Bi3Ga4ScB8O24 [Cmc2_1, no. 36], temperature: 300 by ML-r2SCAN meta-GGA → mean lattice thermal conductivity with one isotope of each element at 300 K by the Boltzmann equation in r2SCAN 3.3 W/(m K)
Tl3AsSeS3 [P6_3, no. 173], absolute temperature 300 K by ML-r2SCAN+rVV10 → isotopically pure lattice thermal conductivity 0.33 W/(m K)
KCsSiSe2S [Cm, no. 8], absolute temperature 300 K by ML-r2SCAN+rVV10 → isotopically pure lattice thermal conductivity 0.48 W/(m K)
Sc2S3O10 [P2_1/c, no. 14], absolute temperature 300 K by ML-r2SCAN meta-GGA → isotopically pure lattice thermal conductivity 1.46 W/(m K)